# Estimates from a network trained on simulations

According to ML-r²SCAN, Mg2TiSnO6 in R3 has an optical permittivity ε_opt of 4.2. According to ML-HSE06, C₄H₆FO₆Nd in P3m1, trigonal has an optical permittivity ε_opt of 2.5. At the ML-HSE06 level, Li₁₂Ca₃Mn₃O₁₇ in P1̄, triclinic shows an optical permittivity ε_opt of 4.6. According to ML-r2SCANh, Hg₅Zn₇Te₁₂ in I4̄, tetragonal has an optical permittivity ε_opt of 9. According to ML-HSE06, Sr₃FeN₃ in Cmcm, orthorhombic has an optical permittivity ε_opt of 6.1. According to ML-r²SCAN, CrB2O6 in Ibam has an optical permittivity ε_opt of 3.8. According to ML-HSE06, Y2Co(SO4)2(TeO3)2 in P-1 has an optical permittivity ε_opt of 3.1. At the ML-HSE06 level, MnCl₂·2H₂O in C2/m, monoclinic shows an optical permittivity ε_opt of 2.7.